Estimates, from a fitted model

At room temperature, Na<sub>6</sub>SiSeO<sub>8</sub> has an ML-estimated thermal conductivity of 1.40 W/(m K).
At room temperature, Cu<sub>3</sub>NbS<sub>0.6</sub>Se<sub>3.4</sub> has an ML-estimated band gap E_g of 2.79 electron volts.